## tetragonal GaGeIrO₆ (P4₂nm, no. 102)
ML-r²SCAN+U results
mn* parallel to the (001) plane: 3.6 m0